Machine-learning estimates, not calculations

compound & functional & remark & result \\
\hline
hexagonal NbN(10$\bar{1}$0)/monoclinic HfZrO$_4$(001) [ferroelectric hafnia (100)] stack & estimated r2SCAN+rVV10 & this method failed a lab check: work of separation & work of separation (WoS) 0.91 J m⁻² \\
I41/amd YSi2(001) on P-4m2 AlInP2(100) [zincblende (110)] & estimated r2SCAN+rVV10 & this method failed a lab check: work of separation & work of separation (WoS) 1.03 J m⁻² \\
ScS(100)/Au(100) stack & estimated r2SCAN+rVV10 & - & work of separation (WoS) 1.8 J m⁻² \\
LuS(100)/SrNbO$_3$(010) stack & estimated r2SCAN+rVV10 & - & work of separation (WoS) 1.64 J m⁻² \\
R3m MoS2(0001) on R-3m LiCoO2(0001) & estimated r2SCAN+rVV10 & - & work of separation (WoS) 0.51 J m⁻² \\
Ca(001) on RuO2(110) (rutile structure) & estimated r2SCAN+rVV10 & this method has passed no lab check, and failed one on pairs that react & interfacial cleavage energy 3.65 J m⁻² \\
trigonal SiO$_2$(10$\bar{1}$0)/FeP$_2$(010) stack & estimated r2SCAN+rVV10 & - & work of separation (WoS) 2.28 J m⁻² \\
In(001)/monoclinic MoO$_2$(100) stack & estimated r2SCAN+rVV10 & - & work of separation (WoS) 0.87 J m⁻² \\
Ba$_2$In$_2$O$_5$(100)/CdZnTe$_2$(100) [zincblende (110)] stack & estimated r2SCAN+rVV10 & - & work of separation (WoS) 1.23 J m⁻² \\
Mg(10$\bar{1}$1)/hexagonal La(0001) stack & estimated r2SCAN+rVV10 & - & work of separation (WoS) 1.61 J m⁻² \\
InAs(110)/Sr$_3$BiN(110) stack & estimated r2SCAN+rVV10 & - & work of separation (WoS) 0.7 J m⁻² \\
Pm-3m LaZn(100) on Pnma CaTiO3(010) & estimated r2SCAN+rVV10 & this method failed a lab check: work of separation & work of separation (WoS) 2.97 J m⁻² \\
R-3 CaSnO3(0001) on Pnma LaCrO3(110) & estimated r2SCAN+rVV10 & - & work of separation (WoS) 1.65 J m⁻² \\
P6222 TaGe2(0001) on Fm-3m Mg2Sn(111) & estimated r2SCAN+rVV10 & this method failed a lab check: work of separation & work of separation (WoS) 1.7 J m⁻² \\
Ir$_3$Si(001)/KBr(100) stack & estimated r2SCAN+rVV10 & this method failed a lab check: work of separation & work of separation (WoS) 0.57 J m⁻² \\
Cd(0001) coating on B-terminated YB$_2$(0001) & estimated r2SCAN+rVV10 & this method has passed no lab check, and failed one on pairs that react & interfacial cleavage energy 2.15 J m⁻² \\
MoSi$_2$(110)/YOF(01$\bar{1}$2) stack & estimated r2SCAN+rVV10 & this method failed a lab check: work of separation & work of separation (WoS) 1.04 J m⁻² \\
SnO$_2$(100)/SrPo(100) stack & estimated r2SCAN+rVV10 & - & work of separation (WoS) 1.09 J m⁻² \\
Fd-3m LaPt2(100) on Cmce Bi2TeO6(110) & estimated r2SCAN+rVV10 & this method failed a lab check: work of separation & work of separation (WoS) 4.17 J m⁻² \\
CsS(010)/Be$_2$C(111) stack & estimated r2SCAN+rVV10 & - & work of separation (WoS) 0.37 J m⁻² \\
TaO$_2$(100)/NbB(001) stack & estimated r2SCAN+rVV10 & - & work of separation (WoS) 2.17 J m⁻² \\
PdCoO$_2$(01$\bar{1}$2)/LaLuO$_3$(100) stack & estimated r2SCAN+rVV10 & this method failed a lab check: work of separation & work of separation (WoS) 1.4 J m⁻² \\
V$_3$Sb(110)/Ru(10$\bar{1}$1) stack & estimated r2SCAN+rVV10 & - & work of separation (WoS) 5.91 J m⁻² \\
ZnWO$_4$(110)/ScAl$_3$C$_3$(0001) stack & estimated r2SCAN+rVV10 & - & work of separation (WoS) 2.88 J m⁻² \\
Y$_3$Ge$_5$(011)/Cu$_2$ZnSnSe$_4$(100) stack & estimated r2SCAN+rVV10 & this method failed a lab check: work of separation & work of separation (WoS) 1.46 J m⁻² \\
AlPO$_4$(0001)/AlF$_3$(10$\bar{1}$1) stack & estimated r2SCAN+rVV10 & - & work of separation (WoS) 1.88 J m⁻² \\
Co$_2$MnGa(110)/Nb$_4$O$_5$(100) stack & estimated r2SCAN+rVV10 & - & work of separation (WoS) 3.43 J m⁻² \\
I41/amd YPO4(100) on P-3m1 CaZn2As2(0001) & estimated r2SCAN+rVV10 & - & work of separation (WoS) 0.6 J m⁻² \\
R-3 CaSnO3(01-12) on F-43m SiC(111)A & estimated r2SCAN+rVV10 & - & work of separation (WoS) 2.93 J m⁻² \\
P63/mmc Be(0001) on P42/mnm NiF2(100) & estimated r2SCAN+rVV10 & this method failed a lab check: work of separation & work of separation (WoS) 0.66 J m⁻² \\
TbMg(100)/Ag$_3$Sn(001) stack & estimated r2SCAN+rVV10 & - & work of separation (WoS) 2.46 J m⁻² \\
MgTe(11$\bar{2}$0)/PtS(101) stack & estimated r2SCAN+rVV10 & - & work of separation (WoS) 0.7 J m⁻² \\